compound; theory; remark; work of separation [J/m²]
perovskite CaSnO3(001) with a cubic LiI(100) overlayer; ML-r2SCAN+rVV10; this method failed a lab check; 0.87
rock-salt MgO(100) with a cubic LaZn(100) overlayer; ML-r2SCAN+rVV10; this method failed a lab check; 0.75
I4/mmm TiGa3(001) on F-43m ZnTe(100); ML-r2SCAN+rVV10; this method failed a lab check; 1.37
cubic YH2(111) with a trigonal SnS2(0001) overlayer; ML-r2SCAN+rVV10; this method failed a lab check; 2.01
cubic RbCaF3(100) with a cubic CaS(100) overlayer; ML-r2SCAN+rVV10; this method failed a lab check; 1.02
tetragonal La2Pd2O5(100) with a hexagonal Mn5Ge3(0001) overlayer; ML-r2SCAN+rVV10; this method failed a lab check; 1.98
pyrite-type PtAs2(100) with a tetragonal TiAlN2(001) [rock salt (100)] overlayer; ML-r2SCAN+rVV10; this method failed a lab check; 1.98
cubic Si(110) with a tetragonal SmSF(001) overlayer, fit 3; ML-r2SCAN+rVV10; this method failed a lab check; 1.04
orthorhombic GeSe(100) with a tetragonal ZnGa2S4(100) overlayer; ML-r2SCAN+rVV10; this method failed a lab check; 0.19
rhombohedral Sb2Te3(0001) with a tetragonal NbP(101) overlayer; ML-r2SCAN+rVV10; this method failed a lab check; 1.11
R-3c AlF3(0001) on P4mm PbTiO3(100); ML-r2SCAN+rVV10; this method failed a lab check; 1.16
Cu2Se(101) (P43212) with an orthorhombic Sc2S3(001) overlayer; ML-r2SCAN+rVV10; this method failed a lab check; 0.75